# Output of a DFT surrogate

With ML-r2SCAN+rVV10 with HSE06 band edges, we obtain for C incorporated on the Sb sublattice in monoclinic InGa₂Sb₃ (space group Cc) (remark: further charges may be stable) a charge-state transition level (0/-) referenced to the VBM of 0.02 eV.